Task: estimate the ML-r²SCAN result for TiBeLi₂O₄ in I4̄.
Answer: low-frequency dielectric constant 7.9

Q: What does ML-r²SCAN give for the (201) surface of CdS2 in Pa-3 (from the bulk band edges)?
A: The VBM depth below vacuum is 5.28 eV.

Task: estimate the ML-r²SCAN result for Rb3TlP2O7 in C2221.
Answer: effective mass (holes) 3.6 mₑ

Task: estimate the ML-r²SCAN result for the neutral C vacancy in C₁₅H₁₆N₂O in Cc (C-rich).
Answer: E_form 0.17 eV

Task: estimate the ML model of the study of adsorption in HSE06+D4 (starting from r²SCAN's structures) result for Sb₂O₅(001) in C2/m.
Answer: HSE06-D4 E_ad of S 0.78 eV

Q: What does ML-r²SCAN give for TiPbO₄ in Cmmm?
A: The modulus of rigidity (G) is 81 GPa.

Task: estimate the ML-r²SCAN+rVV10 with HSE06 band edges result for the RbPrSe₂(101̄4)/cesium zirconium chloride (110) heterojunction (remark: 4f levels left out).
Answer: ΔE_v (RbPrSe₂ relative to Cs₂ZrCl₆) 3.33 eV

Q: What does ML-r²SCAN give for Pt in Ir at 650 K?
A: The Gibbs energy of GB segregation is -0.32 eV.